Approximate values from a learned model for materials that may not exist (not first-principles results).

At the ML-r2SCAN level, Co with Cl in solid solution (800 K) shows a free energy of segregation to grain boundaries of -1.22 eV.